Estimates, from a fitted model

For each compound: ML-estimated electron affinity [electron volts]; ML-estimated θ_D [K]
CH6NGeBr3 = 3.3 170
Zn0.79Sn1.21N2 = 4.7 430
Zn0.9Sn1.1C2 = 3.9 350
Cs3Na15Hf3As10 = 1.1 210
AlCH5I3N2 = 3.0 160
Ti0.092Sn0.828O (space group P-6m2) = 3.4 270
CsPd = 1.5 110